According to ML-DD-RSH-CAM, antisite radium on the thulium sublattice in O4RaTm2 (Cmcm, orthorhombic) (remark: further charges may be stable; 4f levels left out) has a transition level ε(-/0) measured from the VBM of 1.83 eV. At the ML-DFT-HSE06 level, C on N's site in GaAl3N4 (Pmn21) (remark: further charges may be stable) shows a transition level ε(-/0) measured from the VBM of 1.56 eV. According to ML-r2SCAN+rVV10 with HSE06 band edges, a substitutional silicon impurity at the nitrogen site in boron nitride (P63/mmc, hexagonal) (remark: further charges may be stable) has a transition level ε(-/0) measured from the VBM of 2.92 eV. According to ML-DD-RSH-CAM, a substitutional phosphorus impurity at the sulfur site in CuInS5Zn3 (P1, triclinic) (remark: further charges may be stable) has a transition level ε(-/0) measured from the VBM of 1.38 eV. At the ML-DD-RSH-CAM level, a vacancy on the oxygen sublattice in zinc metatitanate (R3c, rhombohedral) (remark: further charges may be stable) shows a transition level ε(-/0) measured from the VBM of 4.65 eV. According to ML-DFT-HSE06, Si on V's site in Ag6NbVTe8 (P-42m) (remark: further charges may be stable) has a transition level ε(-/0) measured from the VBM of 0.18 eV. According to ML-DD-RSH-CAM, a substitutional lanthanum impurity at the calcium site in monocalcium aluminate (P21/m, monoclinic) (remark: further charges may be stable) has a transition level ε(-/0) measured from the VBM of 7.91 eV. At the ML-DFT-HSE06 level, F on O's site in K2HgO2 (I4/mmm) (remark: further charges may be stable) shows a transition level ε(-/0) measured from the VBM of 2.53 eV. At the ML-r2SCAN+rVV10 with HSE06 band edges level, C on Se's site in Zn3Te2Se (Cc) (remark: further charges may be stable) shows a transition level ε(-/0) measured from the VBM of 0.29 eV. At the ML-r2SCAN with HSE06 band edges level, a substitutional rhodium impurity at the indium site in In6O12Te (R-3, rhombohedral) (remark: further charges may be stable) shows a transition level ε(-/0) measured from the VBM of 3.12 eV. According to ML-DFT-HSE06, a substitutional gallium impurity at the antimony site in zinc monoantimonide (Pbca, orthorhombic) (remark: further charges may be stable) has a transition level ε(-/0) measured from the VBM of 0.06 eV. At the ML-DD-RSH-CAM level, antisite iron on the tellurium sublattice in CdFe2Te4 (Pc, monoclinic) (remark: further charges may be stable) shows a transition level ε(-/0) measured from the VBM of 0.93 eV. At the ML-DFT-HSE06 level, a native nitrogen interstitial in BeMgN4Si2 (I41/amd, tetragonal) (remark: further charges may be stable) shows a transition level ε(-/0) measured from the VBM of 2.55 eV. According to ML-DFT-HSE06, S vacancy in YCuSnS3 (Ama2) (remark: further charges may be stable) has a transition level ε(-/0) measured from the VBM of 1.74 eV. According to ML-r2SCAN+rVV10 with HSE06 band edges, O on P's site in InP (P63mc) (remark: further charges may be stable) has a transition level ε(-/0) measured from the VBM of 1.31 eV. At the ML-DFT-HSE06 level, hydrogen in an interstitial position in scandium tungstate (Pbcn, orthorhombic) (remark: further charges may be stable) shows a transition level ε(-/0) measured from the VBM of 4.91 eV.